Surrogate-model predictions

Q: What does ML-HSE06 give for a substitutional Mg impurity at the Si site complexed with a substitutional Sc impurity at the C site in 4H-silicon carbide?
A: The binding energy of the complex (positive if bound) for neutral defects is 3.04 eV.

Q: What does ML-HSE06 give for an Ag substitutional complexed with Fe at an interstitial site in silicon-I (remark: shallow levels aren't counted)?
A: The (−/0) thermodynamic transition level above the valence band edge is 0.71 eV.